Rough figures, taken from calculations and perturbed at random

formula; symmetry; case; theory; remark; result
alpha-Al2O3; R-3c; N on O's site next to N on O's site; approximate HSE06 hybrid DFT; "N_O–N_O(+4) may not be converged; the host may rearrange around N_O–N_O(+3); the host may rearrange around N_O–N_O(+4)"; (+3/+4) transition level above the valence band 0.66 eV
sinoite (Si2N2O); -; complex formed by Al replacing Si and Al replacing Si (AlSi–AlSi); approximate HSE06 hybrid DFT; -; pairing energy (energy cost of separating the pair) for E_F at the VBM 0.55 eV